crystal & space group & case & theory & remark & result \\
\hline
amorphous Ge0.9La0.1O1.42N0.35 on 4H-SiC & - & - & ML-r2SCAN with hybrid band edges & a learned potential made the glass; this method failed a lab check & CBM of the insulator relative to the semiconductor -0.13 eV \\
Ca1 Gd2 O6 Pb1 & R$\bar{3}$, no. 148 & - & ML-r²SCAN & - & high-frequency dielectric constant ε$_∞$ (r2SCAN) 4.31 \\
film of YSi$_2$ (103) [I4$_1$/amd] on Bi$_2$O$_2$S (110) [Pnnm] & - & - & ML-r2SCAN+rVV10 & this method failed a lab check & interfacial work of separation 0.81 J m-2 \\
Ag4 Ge1 Se4 Si1 Sn2 Te4 & I$\bar{4}$2m, no. 121 & neutral missing Se atom ($\mathrm{V_{Se}}$), selenium-rich environment & ML-r²SCAN & - & formation energy E$_f$ 1.58 eV \\
LaYAg2 & P4/mmm & - & ML-r²SCAN & - & predicted band gap 0.00 eV \\
Lu2Zn2O5 & C2/c & - & ML-HSE & - & electronic contribution to the dielectric constant 3.63 \\
Bi4 O13 Pd3 Sr1 & P6$_3$, no. 173 & - & ML-HSE & - & predicted band gap 2.02 eV \\
Gd4 O7 Se3 Si2 & I4$_1$/amd, no. 141 & - & ML-r²SCAN & without LO-TO splitting & highest phonon wavenumber at q = 0 (without LO–TO splitting) 1011 cm^-1 \\
Cu5(HPO4)2(PO4)2·4H2O & C2/c & - & ML-r2SCAN+U & - & hole eff. mass 11.7 mₑ \\
amorphous W53Fe24B16Ga7 & - & - & ML-r²SCAN & a learned potential made the glass & mass density (ρ) 14.71 g/cc \\
Bi1 Pt2 Zr3 & I$\bar{4}$m2, no. 119 & - & ML-r²SCAN & - & rigidity modulus 43.2 GPa \\
F6 Rh1 Tl3 & Fm$\bar{3}$m, no. 225 & (111) surface, from the bulk band edges & ML-HSE & - & ionisation energy 6.00 eV \\
amorphous Al54Hf46 oxynitride with 35% N & - & - & ML-r2SCAN+rVV10 & a learned potential made the glass & E 168 GPa \\
Cd2 Co1 Cs3 Te9 Zn4 & P$\bar{3}$m1, no. 164 & - & ML-r2SCAN+rVV10 & - & hole eff. mass 0.80 mₑ \\
Au1 Ni3 & Pm$\bar{3}$n, no. 223 & - & ML-r²SCAN & - & bulk modulus 193 GPa \\
ZnIn4GeSe8 & R3m & - & ML-r2SCAN+rVV10 & - & plasma energy 1.11 eV \\
K5 Mo4 O16 Yb1 & C2/c, no. 15 & - & ML-HSE & - & electronic contribution to the dielectric constant 2.80 \\
Ga2 N2 & Pbca, no. 61 & (001) surface & ML-r²SCAN & - & ionisation energy 6.00 eV \\
Ti$_{62}$C$_{23}$H$_{15}$ glass (mass density 2.591 g cm⁻³) & - & - & ML-r²SCAN & a learned potential made the glass & ε$_s$ 16.5 \\
Cd1 Ho1 Li1 P2 & Pnma, no. 62 & (100) surface, from the bulk band edges & ML-HSE & 4f levels left out & ionisation energy 4.34 eV \\
BeCdSi2P4 & I-4 & In on Cd's site & ML-HSE & further charges may be stable & (1+/0) charge transition level above the VBM 2.05 eV \\
Mg1 N5 Zr4 & Immm, no. 71 & - & ML-r²SCAN & - & bulk modulus 244 GPa \\
Hg4 Mg1 S5 & P3m1, no. 156 & Mg/S site exchange, charge: 0 & ML-r2SCAN+rVV10 & - & energy required to interchange two atoms on nearby lattice sites 2.87 eV \\
Ge$_{28}$Se$_{22}$S$_{35}$Te$_{15}$ glass & - & - & ML-r2SCAN+rVV10 & a learned potential made the glass & formation energy per atom (E$_{form}$) -0.18 eV per atom \\
Cl7 Dy3 Nd4 O25 S3 Ti6 & Pmn2$_1$, no. 31 & - & ML-r²SCAN & without LO-TO splitting & highest phonon wavenumber at q = 0 (without LO–TO splitting) 1136 cm^-1 \\
film of BaMg$_2$Bi$_2$ (10$\bar{1}$1) [P$\bar{3}$m1] on PtSn (10$\bar{1}$1) [P6$_3$/mmc], coincidence cell 2 & - & - & ML-r2SCAN+rVV10 & this method failed a lab check & interfacial work of separation 1.64 J m-2 \\
LaY7O12 & C2/c & P on O's site & ML-HSE & further charges may be stable & acceptor ionization energy (0/1-) 3.15 eV \\
C31 Ca2 Ge1 Sn29 & P4$_1$2$_1$2, no. 92 & - & ML-r²SCAN & without LO-TO splitting & highest phonon wavenumber at q = 0 (without LO–TO splitting) 894 cm^-1 \\
Cl4 O8 V4 Zr1 & P2$_1$, no. 4 & O self-interstitial ($\mathrm{O_{i}}$) & ML-r2SCAN with HSE06 band edges & further charges may be stable & (1+/0) charge transition level above the VBM 0.88 eV \\
Bi4 Rb2 Se7 & P2$_1$/m, no. 11 & (102) surface & ML-r²SCAN & - & ionisation energy 4.75 eV \\
film of AgBr (100) [Fm$\bar{3}$m] on BeS (110) [F$\bar{4}$3m] & - & - & ML-r2SCAN+rVV10 & this method failed a lab check & interfacial work of separation 0.40 J m-2 \\
Cl3 O1 V1 & Pnma, no. 62 & - & ML-r2SCAN+rVV10 & - & predicted band gap 2.32 eV \\